- gold(110)/platinum ditelluride monolayer contact: ML-r2SCAN+rVV10 with HSE06 band edges (remark: this method failed a lab check) n-SBH 0.74 eV
- ThB2O5 in P3121, at 300 K: ML-r2SCAN+U phonon thermal conductivity of the isotopically pure crystal 3.6 W/(m·K)
- triclinic BaCu2P2S6 in P-1, temperature: 300: ML-r2SCAN+rVV10 isotopically pure average lattice thermal conductivity at 300 K (r2SCAN, BTE) 0.88 W/(m·K)
- silicon tantalum yttrium oxynitride glass (Ta/(Si+Ta+Y) = 0.3, Y/(Si+Ta+Y) = 0.18, N/(N+O) = 0.29): an ML model of a learned potential ρ 4.90 g/cm3
- rhombohedral HfZr in R-3m: ML-r2SCAN+D4 shear modulus 45.0 GPa
- Sr4Sn3O10 in I4/mmm: ML-DFT (r2SCAN) electronic dielectric constant 3.75
- Al0.8125Ga0.1875As/Zn0.8125Mg0.1875S0.5Se0.5 on In0.5625Al0.4375P(001): ML-HSE06 with spin–orbit coupling (remark: this method failed a lab check) conduction band offset of the second layer with respect to the first layer -0.16 eV
- triclinic La3ZrFe5F26 in P1: ML-r2SCAN+U bulk modulus K 38.5 GPa
- Rh(111) on TaN-ended TaN(11−21) (ε-TaN structure): ML-r2SCAN+rVV10 (remark: this method failed a lab check) ideal work of separation 3.96 J/m²
- Ca11Al14O32 in C2, Pd on Al's site: an ML model of the study of a defect (r2SCAN, against HSE06's band edges) (remark: further charges may be stable) defect formation energy at mid-gap under the most favorable growth conditions 3.01 eV
- orthorhombic C4H4CdN4O6 in Pmna: ML-r2SCAN+rVV10 and HSE06 static dielectric constant ε0 4.71
- monoclinic FeNF2 in C2/m: ML-r2SCAN+U (remark: without LO-TO splitting) highest phonon wavenumber at q = 0 (without LO–TO splitting) 2173 cm⁻¹
- cubic Pd6Ga2B in Fm-3m, (111) slab: ML-DFT-PBEsol surface energy 1.37 J/m²
- rhombohedral CaLaScTiAl8 in R-3m: ML-DFT (r2SCAN) shear modulus 63 GPa
- bilayer Ca2CuO2Br2: ML-r2SCAN+rVV10 (remark: this method failed a lab check) W_sep 0.274 J/m²
- Ag2MnTe3 in P21/m: ML-r2SCAN+rVV10 heat of formation -0.19 eV atom⁻¹
- I4/mmm In(110) on P63/mmc NiSb(10-10): ML-r2SCAN+rVV10 (remark: this method failed a lab check) ideal work of separation 1.29 J/m²
- RbZr3O9 in C2/m: ML-r2SCAN+U hole effective mass mh* 4.3 m_0
- Ba5TlIr2O11 in Pnma: ML-DFT (r2SCAN) heat of formation -2.07 eV atom⁻¹
- Ca2CuTe3 in Cc, at 300 K: ML-r2SCAN+rVV10 phonon thermal conductivity of the isotopically pure crystal 0.80 W/(m·K)
- Ca2AsI(10-14) (R-3m)/Mg2NF(001) (I41/amd): ML-r2SCAN+rVV10 with HSE06 band edges valence band offset of the film with respect to the substrate 1.16 eV
- Ca2SiO4 in P21/c, B on Si's site: ML-r2SCAN with HSE06 band edges (remark: further charges may be stable) (-/0) thermodynamic transition level above the valence band edge 1.74 eV
- MgCoB2 in Pnma: ML-DFT-PBEsol bulk resistivity at room temperature 59 μΩ·cm
- As0.27Te0.27Se0.26Si0.2 glass: an ML model of a learned potential ρ 4.09 g/cm3